Y₃GaCoSn₃ (I-4m2)
functional: ML-HSE06 hybrid DFT
ΔHf: -0.65 eV atom⁻¹

ML Bi₂Te₃/As(01-12)
functional: ML-r2SCAN+rVV10 with HSE06 band edges
remark: this method failed a lab check
ΦBn: -0.53 eV

Y2Au on AlGaN2(0001)
functional: ML-r2SCAN meta-GGA
interfacial energy: -0.10 J/m^2

MgTiMn₆N₆(010) surface (Cmc2₁)
functional: ML-r2SCAN meta-GGA
surface formation energy: 1.30 J/m^2

Co3Mo on amorphous HfO2
functional: ML-r2SCAN meta-GGA
remark: a learned potential made the glass
unrelaxed work of separation: 2.27 J/m^2

largely disordered TaZr on amorphous HfSiO4
functional: ML-r2SCAN meta-GGA
remark: a learned potential made the glass; this method failed a lab check
effective gate work function φm,eff: 3.93 eV

amorphous 49.4ZrO₂-17.6Y₂O₃-32.9SiO₂ (mol%)
functional: ML-r2SCAN with HSE06's shift
remark: a learned potential made the glass; this method failed a lab check
estimated Eg (Tauc): 5.46 eV

HfTaRe2 (Fm-3m), (210) surface
functional: ML-r2SCAN meta-GGA
surface formation energy: 3.42 J/m^2

SrGa2Se4 (Fddd), Se vacancy
functional: ML-r2SCAN with HSE06 band edges
remark: further charges may be stable
charge-state transition level (0/-1) referenced to the VBM: 2.43 eV

ScSe on a ZnO(000-1) substrate
functional: ML-r2SCAN with HSE06 band edges
remark: this method failed a lab check
ΦBn: 0.12 eV

stack of two TaBr₂ monolayers
functional: ML-r2SCAN+rVV10
remark: this method failed a lab check
ideal work of separation: 0.244 J/m^2

Zn3Ni on amorphous HfO2
functional: ML-r2SCAN meta-GGA
remark: a learned potential made the glass
unrelaxed work of separation: 0.98 J/m^2

MgRhPt₄ (C2/m)
functional: ML-r2SCAN meta-GGA
plasma energy: 4.57 eV

ThHfN₂Te (Pmmm)
functional: ML-r2SCAN meta-GGA
low-frequency dielectric constant: 32.8

Y on a N-terminated diamond(001) substrate
functional: ML-r2SCAN meta-GGA
interfacial energy: 0.01 J/m^2

amorphous Zr₀.₉₁Al₀.₀₉O₁.₇₀₂N₀.₁₆₈
functional: ML-r2SCAN+rVV10
remark: a learned potential made the glass
ΔEf: -3.43 eV atom⁻¹

amorphous Al₀.₇₅Ca₀.₂B₀.₀₅O₀.₅₆N₀.₅₆
functional: ML-r2SCAN+rVV10
remark: a learned potential made the glass
ρ: 2.95 g cm⁻³

K0.5Na0.5TaO3/SrSnO3 on GdScO3(001)
functional: an ML model of a dielectric-dependent hybrid + spin-orbit coupling
remark: this method failed a lab check
VBO (K₀.₅Na₀.₅TaO₃ relative to SrSnO₃): 0.48 eV

NbBiCl(100) surface (C2/m)
functional: ML-r2SCAN+D4
surface formation energy: 0.13 J/m^2

Sr₂Ir₂Sb (C2/c)
functional: ML-DFT (PBEsol)
G: 37.3 GPa

Co(0001)/SrF₂(110)
functional: ML-r2SCAN+rVV10 with HSE06 band edges
ΦBn: 3.85 eV

Im-3m Fe(110) on F-43m DyNiSb(110)
functional: ML-r2SCAN+rVV10
remark: this method failed a lab check
work of separation W_sep: 3.06 J/m^2

In (I4/mmm), dilute Hf solute
functional: ML-r2SCAN meta-GGA
solution energy E_sol (elemental solute reference): 0.12 eV

amorphous Si₂₂Se₆₈S₁₀
functional: an ML model of a learned potential
ρ: 3.19 g cm⁻³